A fitted model's guesses (not first-principles results):

With ML-RPBE, we obtain for the (21-31) surface plane of hexagonal Sc6CuAs2 (space group P-62m, no. 189) an adsorption energy of N by RPBE of -3.09 eV.

With ML-RPBE, we obtain for the (1 0 0) surface plane of orthorhombic Fe4Pd (space group Fmmm, no. 69) an adsorption energy of C by RPBE of 1.43 eV.

With ML-RPBE, we obtain for the (0 0 1) surface plane of orthorhombic Hf2PdS4 (space group Amm2, no. 38) an adsorption energy of CO by RPBE of -0.78 eV.

With an ML model of the study of adsorption in HSE06 (starting from r²SCAN+rVV10's structures), we obtain for the (1 1 1) surface plane of tetragonal ZrCoBN (space group P4/nmm, no. 129) an adsorption energy of S by HSE06 of -2.17 eV.

Calculations on the (100) surface of Hf3TaC (space group C2/m) with an ML model of the study of adsorption in HSE06+D4 (starting from r²SCAN+rVV10's structures) yield an adsorption energy of O by HSE06+D4 of -3.58 eV.

Calculations on the (0 1 0) surface plane of orthorhombic RaCdVO4 (space group Cmcm, no. 63) with ML-r²SCAN yield an adsorption energy of H by r2SCAN of -0.36 eV.

With an ML model of the study of adsorption in HSE06+D4 (starting from r²SCAN+rVV10's structures), we obtain for the (0 0 1) surface plane of orthorhombic Ba2SmInTe5 (space group Cmc2_1, no. 36) an adsorption energy of S by HSE06+D4 of -0.23 eV.

With an ML model of the study of adsorption in HSE06+D4 (starting from r²SCAN's structures), we obtain for the (1 1 -1) surface plane of monoclinic K2Pd2NpSe4 (space group C2/m, no. 12) an adsorption energy of H by HSE06+D4 of 0.02 eV.